Machine-learning estimates, not calculations

Within estimated r2SCAN+rVV10, Fm-3m CaS(100) on Fm-3m LiBr(100) is found to have an interfacial work of separation of 0.73 J/m^2.
Within estimated r2SCAN+rVV10, Ba₂ZnN₂ (001) [I4/mmm] on a ZnTe (110) [F-43m] substrate is found to have an interfacial work of separation of 0.58 J/m^2.
Within estimated r2SCAN+rVV10, Pm-3m TmAu(111) on P-3m1 Cs2PtC2(10-10) (remark: this method failed a lab check: work of separation) is found to have an interfacial work of separation of 0.55 J/m^2.
Within estimated r2SCAN+rVV10, a film of CoAl (110) on rock salt-structured NbC (110) (remark: this method has passed no lab check, and failed one on pairs that react) is found to have an interfacial work of separation of 3.84 J/m^2.